Estimated by a model fitted to DFT

Calculations on Pm-3m ZrIr3 (111) covered by I4/mcm titanium diantimonide (112) with ML-predicted r²SCAN+rVV10 yield an ideal work of separation of 3.43 J/m^2.
Calculations on Cmcm tantalum(V) nitride (001) covered by Pbam Ru5Si3 (100) with ML-predicted r²SCAN+rVV10 (remark: this method failed a lab check: work of separation) yield an ideal work of separation of 3.51 J/m^2.
Calculations on P-62m tantalum nitride (11-20) covered by Fd-3m dititanium carbide (100) with ML-predicted r²SCAN+rVV10 yield an ideal work of separation of 3.15 J/m^2.
Calculations on the silver (111)/YB-terminated aluminium diboride-type yttrium diboride (11−21) interface with ML-predicted r²SCAN+rVV10 (remark: this method has passed no lab check, and failed one on pairs that react) yield an ideal work of separation of 1.83 J/m^2.
Calculations on P-31m calcium metaantimonate (10-11) covered by P63/mmc nickel arsenide (10-10) with ML-predicted r²SCAN+rVV10 (remark: this method failed a lab check: work of separation) yield an ideal work of separation of 0.85 J/m^2.
Calculations on I4/mmm ZrH2(101) on I-42d CuAlS2(110) with ML-predicted r²SCAN+rVV10 (remark: this method failed a lab check: work of separation) yield an ideal work of separation of 1.13 J/m^2.
With ML-predicted r²SCAN+rVV10, we obtain for P-4m2 AlInAs2 (100) [zincblende (110)] covered by Fm-3m titanium nitride (100) (remark: this method failed a lab check: work of separation) an ideal work of separation of 0.79 J/m^2.
Calculations on P42/mnm V8N(100) on Fm-3m Al(100) with ML-predicted r²SCAN+rVV10 yield an ideal work of separation of 4.15 J/m^2.